# Approximate values from a learned model for materials that may not exist

| Crystal | Space group | Functional | Effective hole mass [m_0] |
|---|---|---|---|
| Ti2Co2SnTe | P-4m2 | ML-r2SCAN+rVV10 | 1.31 |